Calculated results with some random noise added

Y on Hf's site next to a vacancy of O in zircon-type HfSiO4 was studied in approximate HSE06, where its binding energy (positive if they attract) (between neutral defects) equals 3.18 eV. Al on Zr's site next to a vacancy of O in monoclinic ZrO2 was studied in approximate HSE06, where its binding energy (attraction positive) for Al_Zr(-1) + v_O(+2) → Al_Zr–v_O(+1) equals 1.49 eV. The Mg_Hf-W_Hf complex in monoclinic HfO2 (space group P21/c) was studied in approximate HSE06, where its complex binding energy for total charge -3 equals -0.23 eV. Within approximate HSE06, a vacancy on the N site beside Si on the B site in cubic BN (remark: v_N can rearrange into a lower defect) is found to have a reaction energy gain for Si_B(-1) + v_N(-1) → Si_B–v_N(-2) of 7.55 eV. A vacancy on the W site beside a Cl_Se substitution in bulk 2H-WSe2 was studied in approximate HSE06, where its complex binding energy, Cl_Se(0) + v_W(-2) → Cl_Se–v_W(-2) equals 2.53 eV. The O monovacancy with Zn occupying one Sn site as its nearest neighbour in rutile SnO2 was studied in approximate HSE06, where its defect-pair binding energy for Zn_Sn(-1) + v_O(+2) → Zn_Sn–v_O(+1) equals 2.33 eV. Within approximate HSE06, B substituting for Be immediately neighbouring substitutional F on the O site in wurtzite BeO (remark: B_Be–F_O can rearrange into a lower defect) is found to have a binding energy (positive if they attract) (Fermi level at the valence band's top) of -0.76 eV. The first-neighbour pair formed by the H interstitial and one O atom in place of a host N atom in wurtzite GaN (space group P63mc) was studied in approximate HSE06, where its binding energy (positive if they attract) (Fermi level at mid-gap) equals -0.45 eV. Within approximate HSE06, substitutional O on the As site next to the H_i defect in zinc-blende AlAs (space group F-43m) is found to have a neutral complex dissociation energy of 3.13 eV. Within approximate HSE06, a complex of Si in place of one In atom and Zn in place of one Ga atom in In0.5Ga0.5As, with In and Ga in alternate (001) planes (the real alloy is mostly random) is found to have a binding energy (positive if they attract) (Si_In(+1) + Zn_Ga(-1) → Si_In–Zn_Ga(0)) of 0.28 eV. Within approximate HSE06, the Y-on-Al substitution as a nearest neighbour of C occupying one O site in sapphire (Al2O3) is found to have a pair binding energy (C_O(+3) + Y_Al(0) → C_O–Y_Al(+3)) of 0.85 eV. An empty O lattice site directly beside one Ca atom in place of a host La atom in rhombohedral LaAlO3 (space group R-3c) was studied in approximate HSE06, where its E_B (neutral) equals 4.53 eV. N on O's site next to a vacancy of O in α-quartz GeO2 was studied in approximate HSE06 (remark: N_O–v_O(+1) has rearranged away from the named sites), where its binding energy (positive if they attract) (Fermi level at mid-gap) equals 2.18 eV. Within approximate HSE06, a complex of substitutional F on the O sublattice and N in place of one O atom in bixbyite In2O3 (space group Ia-3) is found to have an equilibrium binding energy at mid-gap of -0.44 eV. A nearest-neighbor pair of a W_In substitution and Li on the Zn site in InGaZnO4 (space group P2/m) (an ordered alloy) was studied in approximate HSE06, where its binding energy (positive if they attract) (Li_Zn(-1) + W_In(+1) → Li_Zn–W_In(0)) equals 0.12 eV. The Zr_Al-H_i complex in wurtzite AlN was studied in approximate HSE06, where its binding energy of the 0 complex equals 1.12 eV.